Machine-learning estimates, not calculations

At the ML-estimated r²SCAN+rVV10 level, monoclinic HfTe₃(001) on a tetragonal CuAlS₂(101) substrate (remark: this method failed a lab check: work of separation) shows an interfacial work of separation of 0.33 J/m2. According to ML-estimated r²SCAN+rVV10, tetragonal Nb₃Si(100) on a rhombohedral Ga₂O₃(011̄2) substrate (remark: this method failed a lab check: work of separation) has an interfacial work of separation of 2.8 J/m2. According to ML-estimated r²SCAN+rVV10, cubic Ba₂MgWO₆(111) on an orthorhombic SrCO₃(001) substrate has an interfacial work of separation of 1.57 J/m2. According to ML-estimated r²SCAN+rVV10, R-3m KLaS2(10-14) on P42/mnm TiO2(110) has an interfacial work of separation of 0.63 J/m2. At the ML-estimated r²SCAN+rVV10 level, cubic ScPt₃(100) on a cubic ZrO₂(110) substrate (remark: this method failed a lab check: work of separation) shows an interfacial work of separation of 1.98 J/m2. At the ML-estimated r²SCAN+rVV10 level, B-terminated aluminium diboride-structured ZrB₂(0001) with a Zn(0001) overlayer (remark: this method has passed no lab check, and failed one on pairs that react) shows an interfacial work of separation of 2.57 J/m2. According to ML-estimated r²SCAN+rVV10, B2 LiTl(100) on a rhombohedral MgAl₂Se₄(0001) substrate (remark: this method failed a lab check: work of separation) has an interfacial work of separation of 0.53 J/m2. At the ML-estimated r²SCAN+rVV10 level, half-Heusler TaRuSb(110) on an orthorhombic MoO₃(100) substrate shows an interfacial work of separation of 2.03 J/m2. At the ML-estimated r²SCAN+rVV10 level, tetragonal Pd₄Se(100) on a body-centered cubic Mo(110) substrate shows an interfacial work of separation of 4.58 J/m2. At the ML-estimated r²SCAN+rVV10 level, orthorhombic ZrPtGe(101) on a hexagonal SrIn₂P₂(0001) substrate (remark: this method failed a lab check: work of separation) shows an interfacial work of separation of 2.07 J/m2. At the ML-estimated r²SCAN+rVV10 level, Fm-3m Rb2PtCl6(111) on P63/mmc Al5C3N(0001) shows an interfacial work of separation of 0.59 J/m2. At the ML-estimated r²SCAN+rVV10 level, Ce(111) on WO2(111) (tugarinovite structure) (remark: this method has passed no lab check, and failed one on pairs that react) shows an interfacial work of separation of 2.58 J/m2.